Ta_{Y} in YTaO4 (yttrium orthotantalate) (space group No. 15) was studied in ML-r2SCAN with HSE06 band edges (remark: further charges may be stable), where its ε(+1/0) − E_v equals 4.9 eV.